Crystal	Space group	Case	Method	Deepest defect level measured from the nearest band edge [eV]
Sc2Te3	Ia-3	Mo on Sc's site	ML-r2SCAN, against HSE06's band edges	0.33
B<sub>3</sub>WSe<sub>5</sub>	I4/mmm	interstitial F	ML-r2SCAN+rVV10, against HSE06's band edges	0.5